Estimates for ideal, clean interfaces

| Formula | Functional | Remark | Interfacial work of separation [J/m2] |
|---|---|---|---|
| RuAl(110) on Mo2N(100) (anti-anatase structure) | surrogate r²SCAN+rVV10 | this method has passed no lab check, and failed one on pairs that react | 3.83 |